Values estimated by a neural network for possibly hypothetical materials.

Calculations on non-crystalline As0.52Se0.34Si0.14 with ML-r²SCAN (remark: a learned potential made the glass) yield a total dielectric constant (electronic + ionic) of 10.
With ML-r2SCAN+rVV10, we obtain for non-crystalline Zr0.88Ga0.12Ox (remark: a learned potential made the glass) a mass density ρm of 5.5 g/cc.
Calculations on non-crystalline Zn0.36Si0.31W0.18In0.15Ox with ML-r²SCAN (remark: a learned potential made the glass) yield a total dielectric constant (electronic + ionic) of 10.
Calculations on rhombohedral Th3CsN4 [R-3m, No. 166] with ML-r²SCAN yield an electron-phonon resistivity at 300 K of 60 μΩ-cm.
With ML-r²SCAN, we obtain for the (001) facet of monoclinic RbCsGeOS2 [C2/m, No. 12] a surface energy per unit area of 0.2 J/m^2.
Calculations on a stack with a mixed oxide of barium (75%) and phosphorus (25%) between amorphous SiO2 and amorphous HfO2 with ML-r²SCAN (remark: a learned potential made the glass; this method failed a lab check; the HfO2 is largely crystalline) yield a ΔVth of -1.18 V.
Calculations on the point defect Fr_Ba in orthorhombic Ba2Ge [Pnma, No. 62] (under the most favorable growth conditions for the defect) with ML-r2SCAN with HSE06 band edges (remark: further charges may be stable) yield a ΔHf (EF = E_VBM + Eg/2) of 0.4 eV.
With ML-r2SCAN+rVV10, we obtain for ThTe2 (2L) (remark: this method failed a lab check) an interfacial work of separation of 0.26 J/m^2.
Calculations on largely disordered Y3Ti on an a-Al2O3 substrate with ML-r²SCAN (remark: a learned potential made the glass; this method failed a lab check) yield an eWF of 3.3 eV.
With ML-r2SCAN+rVV10, we obtain for PaAs(100) grown on tantalum(V) nitride (001) (remark: this method failed a lab check) a separation work of 2.3 J/m^2.
Calculations on monoclinic K3CsSb2O5 [Cm, No. 8] with ML-HSE06 yield a high-frequency dielectric constant of 3.0.
Calculations on the zirconium carbide (100)–germanium selenide monolayer interface with ML-r2SCAN+rVV10 with HSE06 band edges (remark: this method failed a lab check) yield an n-SBH of 1.1 eV.
Calculations on amorphous Si69Ba13Nb10B8 oxynitride with 13% N with ML-r²SCAN (remark: a learned potential made the glass) yield a total dielectric constant (electronic + ionic) of 6.9.
With ML-HSE06, we obtain for Y6Sc3Al9Bi2Te4 [C2/m] an estimated bandgap of 0.0 eV.
With ML-r²SCAN, we obtain for the (011) surface of YAgS2 [P212121] (from the bulk band edges) an E_vac − E_VBM of 5.8 eV.
With ML-r²SCAN, we obtain for Mn2(CO3)F2 [Pbcn] a high-frequency dielectric constant of 2.8.